Estimated by a model fitted to DFT

When B on Ge's site next to interstitial F in rutile GeO2 is calculated with ML-estimated HSE06, the defect-pair binding energy for B_Ge(-1) + F_i(0) → B_Ge–F_i(-1) is 0.89 eV. We ran surrogate HSE06 on a copper interstitial paired with a manganese interstitial in silicon and found that its binding energy (positive if they attract) (between neutral defects) is 0.87 eV. When Hf substituting for Sn in the first coordination shell of In occupying one Sn site in litharge-type SnO is calculated with ML-HSE06, the fixed-charge binding energy (q = -1) is 0.04 eV. We ran ML-predicted HSE06 on Mo substituting for Zr adjacent to Mg substituting for Zr in monoclinic ZrO2 and found that its stabilization energy of the pair in Mg_Zr(0) + Mo_Zr(+2) → Mg_Zr–Mo_Zr(+2) is 0.28 eV. We ran ML-estimated HSE06 on Li occupying one W site next to Re occupying one W site in 2H-WSe2 and found that its binding energy (attraction positive) for Li_W(-2) + Re_W(+1) → Li_W–Re_W(-1) is 1.14 eV. When the Na-on-Al substitution adjacent to the Hf_Al substitutional defect in alpha-Al2O3 is calculated with surrogate HSE06, the fixed-charge binding energy for Hf_Al(+1) + Na_Al(-2) → Hf_Al–Na_Al(-1) is 1.26 eV. We ran surrogate HSE06 on the N_As-Co_i pair in ZB GaAs and found that its pair binding energy at total charge -1 is 0.16 eV. We ran ML-predicted HSE06 on N on C's site next to Pd on Si's site in 3C-SiC and found that its complex binding energy, N_C(+1) + Pd_Si(-1) → N_C–Pd_Si(0) is 1.17 eV. We ran estimated HSE06 on Sc substituting for In next to S occupying one O site in InGaZnO4 in P2/m (an ordered alloy) and found that its charge-neutral pair binding energy is -0.08 eV. We ran ML-predicted HSE06 on a nearest-neighbor pair of Ge at a Si site and Al replacing a Ge atom in zinc-blende SiGe (an ordered alloy) and found that its binding energy at E_F = the valence band's top is 0.1 eV. When Ga on Hf's site next to interstitial Mn in HfZrO4 in Pc (an ordered alloy) is calculated with estimated HSE06, the binding energy for Ga_Hf(0) + Mn_i(+5) → Ga_Hf–Mn_i(+5) is 1.65 eV. We ran ML-estimated HSE06 on boron in place of one indium atom paired with a Lu_In substitution in bixbyite In2O3 and found that its binding energy (positive if they attract) (between neutral defects) is 0.18 eV. We ran ML-estimated HSE06 on aluminum replacing a silicon atom next to oxygen substituting for nitrogen in beta-Si3N4 and found that its complex binding energy, Al_Si(-1) + O_N(+1) → Al_Si–O_N(0) is 1.3 eV. We ran ML-HSE06 on N replacing an O atom paired with S on the O site in wurtzite ZnO and found that its binding energy (positive if they attract) (N_O(-1) + S_O(0) → N_O–S_O(-1)) is -0.02 eV. When a single Hf atom replacing Ga paired with interstitial Li at nearest-neighbour distance in α-GaN is calculated with surrogate HSE06, the neutral complex dissociation energy is -0.39 eV. We ran surrogate HSE06 on Ge on the B site beside an Al atom occupying a B site in h-BN in P63/mmc and found that its binding energy for E_F pinned at mid-gap is 0.07 eV.